C [Fd-3m], Si on C's site; ML-HSE06 (remark: further charges may be stable); acceptor level (0/-1) above Ev: 4.62 eV